Estimates, from a fitted model

# ML-estimated Debye characteristic temperature [kelvins]; ML-estimated formation enthalpy [eV/atom]
VCuTe₄ is 189 -0.28
Gd₂Co₉Cu₃ is 342 -0.12
Mg2Te4CoO10Cl2 is 291 -1.58
Ti₅Si₂Al is 556 -0.66
Sr₂Zn₂CdP₂O₂ is 305 -1.48
SrZnSn is 262 -0.52
RuSb₂.₉₇As₀.₀₃ is 262 -0.22
HoZn₃Co₂ (P6/mmm) is 321 -0.30
Fe₀.₀₄Co₀.₉₆S₁.₃₃ is 434 -0.53
Sb₃Ge₇ is 259 0.03
Cu₂Sn₀.₄₇Si₀.₅₃S₃ is 312 -0.50
B₄CBr₆O is 153 -0.52
Sr₀.₉₄Eu₀.₀₆RuO₃ is 411 -2.08
GaCoW is 352 -0.14
BaNi₁₃ is 379 -0.04
LaNi₂P₁.₆₅Ge₀.₃₅ is 405 -0.98
Os2P (P4/nmm) is 363 -0.15
Sr10YbHg2Sb2P16 is 269 -0.95
RbDyMgTe₃ is 161 -1.39
OIr₃ is 311 -0.01
SbAu2 is 166 -0.02
BaAuN₃ is 206 -0.14
Ca₃ErBe₆As₆P is 402 -0.81
LaNi₅Rh₂ is 355 -0.28
MgZrO₃ is 624 -3.52
CsTbH₂SC₂O₉ is 286 -1.95
Tl₂Bi is 92.2 -0.03
BaIn2Pt2 is 181 -0.71
BaP₃Pd is 297 -0.81
Nb₀.₈₆Mn₂.₁₄ is 413 -0.14
Nd₂.₂₅Pr₀.₇₅InC is 243 -0.51
KNi₂Sb₂ is 187 -0.35